Estimates for ideal, clean interfaces

surrogate r2SCAN+rVV10 run on In (101)/TmAu (111) interface finished: interface separation energy = 2.1 J m-2
surrogate r2SCAN+rVV10 run on GaP (100)/PbF2 (110) interface finished: interface separation energy = 0.6 J m-2
surrogate r2SCAN+rVV10 run on ScAs (100)/GaAs (110) interface (remark: this method failed a lab check: work of separation) finished: interface separation energy = 0.8 J m-2
surrogate r2SCAN+rVV10 run on Nb3B4 (001)/LuNiSb (110) interface (remark: this method failed a lab check: work of separation) finished: interface separation energy = 2.9 J m-2
surrogate r2SCAN+rVV10 run on Zn (0001) on YF3 (001) (remark: this method failed a lab check: a work of adhesion's change between two substrates) finished: work of interfacial separation per unit area = 0.4 J m-2
surrogate r2SCAN+rVV10 run on P63mc Ru7B3(0001) on Fd-3m LuIr2(100) finished: interface separation energy = 4.1 J m-2
surrogate r2SCAN+rVV10 run on TiN (100)/LaZn5 (10-10) interface finished: interface separation energy = 1.3 J m-2
surrogate r2SCAN+rVV10 run on P63/mmc Ti2AlN(0001) on I41md NbAs(001) finished: interface separation energy = 4.5 J m-2
surrogate r2SCAN+rVV10 run on Sb2S3 (100)/TlCl (110) interface finished: interface separation energy = 0.3 J m-2
surrogate r2SCAN+rVV10 run on P6/mmm LaGa2(0001) on Im-3m Li(111) finished: interface separation energy = 2.2 J m-2
surrogate r2SCAN+rVV10 run on K (110)/Sc4C3 (110) interface (remark: this method failed a lab check: work of separation) finished: interface separation energy = 0.8 J m-2
surrogate r2SCAN+rVV10 run on Pm-3m LuPd(110) on R-3m KLaTe2(01-12) (remark: this method failed a lab check: work of separation) finished: interface separation energy = 0.9 J m-2
surrogate r2SCAN+rVV10 run on MgSe2 (100)/Ba3P14 (010) interface finished: interface separation energy = 0.4 J m-2
surrogate r2SCAN+rVV10 run on Ni3Sn4 (001)/Mo2N (101) interface finished: interface separation energy = 3.5 J m-2
surrogate r2SCAN+rVV10 run on Ti2N (110)/RuAl (110) interface finished: interface separation energy = 4.4 J m-2
surrogate r2SCAN+rVV10 run on AlGaN2 (010) [wurtzite (10-10)]/monoclinic BiVO4 (11-1) interface finished: interface separation energy = 1.1 J m-2